Machine-learning estimates, not calculations

Calculations on rutile RuO2 (100) on cubic Ir (111) with ML-estimated r2SCAN+rVV10 yield an interface separation energy of 2.3 J/m2.
With ML-estimated r2SCAN+rVV10, we obtain for Fm-3m AgBr(100) on R-3c Al2O3(0001) an interface separation energy of 0.9 J/m2.
Calculations on trigonal BaSb2O6 (11-20) on orthorhombic PtF4 (010) with ML-estimated r2SCAN+rVV10 yield an interface separation energy of 1.3 J/m2.
With ML-estimated r2SCAN+rVV10, we obtain for Co (0001) on ZnO (10−10) (remark: this method failed a lab check: a work of adhesion's change between two substrates) a work of interfacial separation per unit area of 1.8 J/m2.